Estimates, from a fitted model

The ML-estimated bandgap exhibited by MgSiSb₀.₈P₁.₂ is 1.7 electron volts. The ML-estimated polycrystalline bulk modulus exhibited by EuPd3B0.456P0.024 is 143 GPa.